Estimates from a network trained on simulations for known or invented materials (not simulated directly).

cubic ordered AlSb0.125As0.875 (F-43m), As–Sb antisite pair, charge: 0 by ML-r2SCAN+rVV10 -> energy to exchange two nearby atoms -0.32 eV